Estimated by a model fitted to DFT

1. film of WSi2 (101) on Ni3Sn4 (100): estimated r²SCAN+rVV10 work of separation (WoS) 2.8 J m⁻²
2. film of AlB2 (10-11) on NaN3 (11-20): estimated r²SCAN+rVV10 (remark: this method failed a lab check: work of separation) work of separation (WoS) 0.5 J m⁻²
3. film of Pd4Se (110) on NbC (100): estimated r²SCAN+rVV10 work of separation (WoS) 3 J m⁻²
4. Pm-3m HfIr3(110) on F-43m BP(110): estimated r²SCAN+rVV10 (remark: this method failed a lab check: work of separation) work of separation (WoS) 4 J m⁻²
5. film of AuSn (0001) on cubic ZnS (111)A: estimated r²SCAN+rVV10 (remark: this method failed a lab check: work of separation) work of separation (WoS) 1.2 J m⁻²
6. film of VB (010) on Ni3P (110): estimated r²SCAN+rVV10 work of separation (WoS) 5.1 J m⁻²
7. ZrC (001) with a Sr (111) overlayer: estimated r²SCAN+rVV10 (remark: this method has passed no lab check, and failed one on pairs that react) interfacial cleavage energy 1.2 J m⁻²
8. P6/mmm NbAu2(10-10) on Cmcm ZrSi2(021): estimated r²SCAN+rVV10 work of separation (WoS) 3.6 J m⁻²
9. film of YNi2 (111) on TaRu (110): estimated r²SCAN+rVV10 work of separation (WoS) 3.8 J m⁻²
10. Fm-3m YSe(100) on I4/mcm Hf2Si(001): estimated r²SCAN+rVV10 work of separation (WoS) 2 J m⁻²
11. film of Cu2CdSiTe4 (001) on Cu2HgSiTe4 (001): estimated r²SCAN+rVV10 work of separation (WoS) 0.6 J m⁻²
12. film of Ti2GaC (0001) on Fe (110): estimated r²SCAN+rVV10 work of separation (WoS) 4.9 J m⁻²
13. film of TiH2 (101) on Os (0001): estimated r²SCAN+rVV10 work of separation (WoS) 3.9 J m⁻²
14. film of InF3 (11-20) on AlSb (110): estimated r²SCAN+rVV10 work of separation (WoS) 1.2 J m⁻²
15. film of MoC (10-10) on ZnSnAs2 (100): estimated r²SCAN+rVV10 (remark: this method failed a lab check: work of separation) work of separation (WoS) 1.7 J m⁻²
16. film of Ni3Se2 (01-12) on PtGe2 (110): estimated r²SCAN+rVV10 work of separation (WoS) 1.4 J m⁻²
17. film of Te (10-10) on ThSe2 (101): estimated r²SCAN+rVV10 work of separation (WoS) 0.3 J m⁻²
18. film of MgCu2 (100) on Mo2C (111): estimated r²SCAN+rVV10 work of separation (WoS) 3.5 J m⁻²
19. film of Ru (10-11) on ZrSiSe (001): estimated r²SCAN+rVV10 work of separation (WoS) 2 J m⁻²
20. film of MoSi2 (001) on ZrPtGe (001): estimated r²SCAN+rVV10 work of separation (WoS) 3.3 J m⁻²
21. Fm-3m Co(111) on C2/m MgV2O6(001): estimated r²SCAN+rVV10 (remark: this method failed a lab check: work of separation) work of separation (WoS) 1.4 J m⁻²
22. film of Nb5Ge3 (211) on Si (111): estimated r²SCAN+rVV10 (remark: this method failed a lab check: work of separation) work of separation (WoS) 3.2 J m⁻²
23. film of Co2FeAl (111) on Ag2BaSnS4 (100): estimated r²SCAN+rVV10 (remark: this method failed a lab check: work of separation) work of separation (WoS) 2.4 J m⁻²
24. film of Co2MnSi (111) on Li (100): estimated r²SCAN+rVV10 work of separation (WoS) 2.6 J m⁻²